Surrogate-model predictions

SrHg(111) on SiC$_{2}$N$_{4}$(100) by ML-predicted r2SCAN+rVV10 (remark: this method failed a lab check: work of separation) -> work of separation W$_{sep}$ 1.77 J/m2
Mo$_{3}$Ge(100) on ZnO$_{2}$H$_{2}$(001) by ML-predicted r2SCAN+rVV10 (remark: this method failed a lab check: work of separation) -> work of separation W$_{sep}$ 1.82 J/m2
ZnGa$_{2}$O$_{4}$(110) on t-HfO$_{2}$(001) by ML-predicted r2SCAN+rVV10 -> work of separation W$_{sep}$ 1.57 J/m2
ScS(100) on NiSb(10$\bar{1}$0) by ML-predicted r2SCAN+rVV10 -> work of separation W$_{sep}$ 1 J/m2
Ti$_{2}$AlC(0001) on Zr$_{2}$Ni(211) by ML-predicted r2SCAN+rVV10 -> work of separation W$_{sep}$ 3.89 J/m2
CuAl(11$\bar{2}$) on PdP$_{2}$O$_{6}$(010) by ML-predicted r2SCAN+rVV10 (remark: this method failed a lab check: work of separation) -> work of separation W$_{sep}$ 1.23 J/m2
TmAu(100) on SiO$_{2}$(001) [I$\bar{4}$2d] by ML-predicted r2SCAN+rVV10 (remark: this method failed a lab check: work of separation) -> work of separation W$_{sep}$ 3.13 J/m2
Pm-3m ThRh3(111) on P-62m Pd2Ge(11-21) by ML-predicted r2SCAN+rVV10 -> work of separation W$_{sep}$ 3.39 J/m2
Zr$_{2}$InN(0001) on BaAgSb(0001) by ML-predicted r2SCAN+rVV10 (remark: this method failed a lab check: work of separation) -> work of separation W$_{sep}$ 0.77 J/m2
Sr$_{2}$ZnN$_{2}$(110) on Sr$_{3}$Ti$_{2}$O$_{7}$(001) by ML-predicted r2SCAN+rVV10 -> work of separation W$_{sep}$ 0.73 J/m2
Fm-3m Xe(111) on Pnma K2SO4(001) by ML-predicted r2SCAN+rVV10 -> work of separation W$_{sep}$ 0.12 J/m2
TaSi$_{2}$(10$\bar{1}$0) on ZrC(100) by ML-predicted r2SCAN+rVV10 -> work of separation W$_{sep}$ 2.81 J/m2